Compound  Space group  Case  Method  Remark  Electron affinity χ [eV]
BaIn2O4  Fd-3m  (311) surface, from the bulk band edges  ML-r²SCAN  -  2.89
Ca3AlSb3  Cmce  (201) surface, from the bulk band edges  ML-r2SCAN+rVV10  -  3.24
K4Y3NpS8  R-3m  (01-12) surface, from the bulk band edges  ML-HSE06  -  2.16
Sr<sub>2</sub>GeSnTe<sub>4</sub>  P2/m, no. 10  (001) face, from the bulk band edges  ML-r2SCAN+rVV10  -  3.13
ScVO<sub>4</sub>  Cmcm, no. 63  (010) face, from the bulk band edges  ML-r²SCAN  -  5.54
LiTaO<sub>3</sub>  R-3c, no. 167  (01-12) face, from the bulk band edges  ML-HSE06  -  3.69
Cd4(CN2)N2  Pnma  (001) surface, from the bulk band edges  ML-r²SCAN  -  3.69
BaCaMg<sub>4</sub>Si<sub>4</sub>O<sub>14</sub>  P-3, no. 147  (10-13) face, from the bulk band edges  ML-r²SCAN  -  1.21
CsCuCrF<sub>6</sub>  Imma, no. 74  (011) face, from the bulk band edges  ML-HSE06  -  3.92
In4GaAs5  Imm2  (010) surface, from the bulk band edges  ML-HSE06  -  4.67
InCrTaO<sub>6</sub>  P4<sub>2</sub>nm, no. 102  (110) face, from the bulk band edges  ML-HSE06  -  5.71
BaMg<sub>2</sub>Ge<sub>2</sub>O<sub>7</sub>  Pnma, no. 62  (001) face, from the bulk band edges  ML-HSE06  -  1.92
Sr<sub>2</sub>Cs(AsO<sub>4</sub>)<sub>2</sub>  C2/m, no. 12  (310) face, from the bulk band edges  ML-HSE06  -  4.37
double perovskite Sr<sub>2</sub>LuSbO<sub>6</sub>  P2<sub>1</sub>/c, no. 14  (010) face, from the bulk band edges  ML-r²SCAN  -  2.18
SrHgF<sub>6</sub>  P-1, no. 2  (001) face, from the bulk band edges  ML-r2SCAN+U  -  7.56
Li<sub>2</sub>GeTeS<sub>2</sub>  Imm2, no. 44  (100) face, from the bulk band edges  ML-r2SCAN+rVV10  -  4.01
Sr<sub>3</sub>Hf<sub>2</sub>O<sub>8</sub>  R-3m, no. 166  (01-12) face, from the bulk band edges  ML-HSE06  -  0.60
ZnSi<sub>23</sub>  Pm-3n, no. 223  (110) face, from the bulk band edges  ML-HSE06  -  4.22
KI  Cmcm, no. 63  (111) face, from the bulk band edges  ML-HSE06  -  1.26
CaAg2SnS4  I222  (010) surface, from the bulk band edges  ML-HSE06  -  4.15
SrPb<sub>2</sub>O<sub>5</sub>  Cmce, no. 64  (112) face, from the bulk band edges  ML-HSE06  -  5.00
Ca<sub>4</sub>ZrN<sub>4</sub>  P2<sub>1</sub>/c, no. 14  (10-1) face, from the bulk band edges  ML-HSE06  -  1.02
Cs<sub>3</sub>RbCu<sub>4</sub>Bi<sub>8</sub>S<sub>16</sub>  Cmc2<sub>1</sub>, no. 36  (110) face, from the bulk band edges  ML-HSE06  -  3.25
HoO(OH)  P2<sub>1</sub>/m, no. 11  (100) face, from the bulk band edges  ML-r²SCAN  4f levels left out  0.67